Estimated by a model fitted to DFT

estimated r²SCAN+rVV10 run on Fd-3m YPt2(110) on Pa-3 SrN2O6(110) (remark: this method failed a lab check: work of separation) finished: work of separation = 1.5 J/m²
estimated r²SCAN+rVV10 run on cubic YZn(100) on a B2 VTc(111) substrate finished: work of separation = 4.1 J/m²
estimated r²SCAN+rVV10 run on CsCl-type TmTl(111) on a cubic PdCu3(100) substrate finished: work of separation = 2.8 J/m²
estimated r²SCAN+rVV10 run on tetragonal Ni2B(110) on a tetragonal YB4(100) substrate finished: work of separation = 3.6 J/m²
estimated r²SCAN+rVV10 run on I4/mmm Mn2Au(001) on I4/mmm Pr2O2Te(101) (remark: this method failed a lab check: work of separation) finished: work of separation = 1.3 J/m²
estimated r²SCAN+rVV10 run on C15 NdPt2(110) on a hexagonal Nb4AlC3(0001) substrate finished: work of separation = 4 J/m²
estimated r²SCAN+rVV10 run on Pb(111)/TiO2(001) (anatase structure) (remark: this method failed a lab check: a work of adhesion's change between two substrates) finished: work of separation = 0.5 J/m²
estimated r²SCAN+rVV10 run on orthorhombic SrSn(111) on a CsCl-type ThTe(110) substrate finished: work of separation = 1.5 J/m²
estimated r²SCAN+rVV10 run on tetragonal Sn(100) on a hexagonal Na3As(0001) substrate (remark: this method failed a lab check: work of separation) finished: work of separation = 0.6 J/m²
estimated r²SCAN+rVV10 run on cubic TiIr3(110) on a tetragonal InGaSb2(100) [zincblende (110)] substrate (remark: this method failed a lab check: work of separation) finished: work of separation = 3 J/m²
estimated r²SCAN+rVV10 run on hexagonal Y5Ge3(10-10) on a fcc Ag(100) substrate finished: work of separation = 2.2 J/m²
estimated r²SCAN+rVV10 run on R-3m Bi4Se3(0001) on P-6m2 WC(10-11) finished: work of separation = 2.1 J/m²
estimated r²SCAN+rVV10 run on cubic TiRu(100) on a rhombohedral Sb(0001) substrate finished: work of separation = 2.6 J/m²
estimated r²SCAN+rVV10 run on monoclinic NdS2(010) on an orthorhombic BaTiO3(100) substrate finished: work of separation = 1.1 J/m²
estimated r²SCAN+rVV10 run on hexagonal NiAs(10-10) on a rhombohedral Al2O3(01-12) substrate (remark: this method failed a lab check: work of separation) finished: work of separation = 0.4 J/m²
estimated r²SCAN+rVV10 run on L12 VIr3(110) on a fluorite-type HgF2(100) substrate (remark: this method failed a lab check: work of separation) finished: work of separation = 3.1 J/m²